Estimates for ideal, clean interfaces

Fm-3m PtSn2(110) on P-31c Ti3O(10-10) | estimated r2SCAN+rVV10 | work of separation: 2.69 J/m²
tungsten carbide (10-11) [P-6m2]/cobalt monosilicide (111) [P2_13] stack | estimated r2SCAN+rVV10 | work of separation: 4.41 J/m²
silver iodide (100) [F-43m]/aluminum tantalate (010) [Pbcn] stack | estimated r2SCAN+rVV10 | work of separation: 0.47 J/m²
Hf3Ge2(110) [P4/mbm]/bismuth oxyiodide (001) [P4/nmm] stack | estimated r2SCAN+rVV10 (remark: this method failed a lab check: work of separation) | work of separation: 0.7 J/m²